Estimates, from a fitted model

Columns: ML-estimated Young's modulus [GPa]; ML-estimated enthalpy of formation ΔH_f [eV/atom]; ML-estimated thermal conductivity [W m⁻¹ K⁻¹]; ML-estimated linear thermal expansion coefficient [ppm/°C]
Sn21H14Br16O20: 26.9 -1.11 1.1 23
Ir5S4: 198 -0.30 20 6.3
Zr54O17: 150 -1.51 6.5 9
RbSi4N4H2: 112 -0.88 6.6 11
Hg5Sb2: 25.2 0.01 8 24
BaHMoCN3: 72 -0.59 3.1 15
Fe3.68Ge0.32N0.86: 174 -0.09 7.6 10
Ni0.71Rh0.29: 232 -0.01 74 12
MgRu: 145 -0.02 39 12
Sr3MoS5Br2 (space group Cmcm): 42.1 -1.71 0.9 18
Zr0.9H0.1N0.935 (space group Fm-3m): 400 -1.84 60 7.8
Nb6Zn7Tc: 210 -0.18 17 10
Zr0.69Nb0.31C: 448 -0.98 26 7.5
Al0.2Ni0.6Co6.32W0.88: 262 -0.04 18 10
Tb0.4Tm0.6Zn: 91 -0.44 17 14
Ga0.06Cu2Ge0.94Se3: 56 -0.31 1.6 10
Mg2WB4: 292 -0.29 25 7.8
Zr0.7Nb0.3C: 447 -0.99 26 7.5
Nd3Mn2N6 (space group I4/mmm): 204 -1.14 4.8 11
Gd2CoAl2S7: 73 -1.63 1.2 10
RbCrV2O7: 83 -2.42 2.2 12
Cr3Si2: 291 -0.31 5.8 12
Ti0.9W0.1C: 480 -0.92 30 7.8
Ga5Ni4Pt (space group Pm-3m): 124 -0.50 31 16
SiB4: 318 -0.05 46 4.5
HfZrTaPdAuC5: 234 -0.43 11 7.3
NbV2: 108 -0.09 14 7.3
Mn2SiF4: 79 -2.70 1.7 14
NdV2: 49.9 0.08 7.9 8
Ta0.9Zr0.1C: 514 -0.76 37 7.0
Ta3.92Nb0.08AlB3: 416 -0.69 35 6.7
HfZrTaNbMoC5: 461 -0.77 16 7.0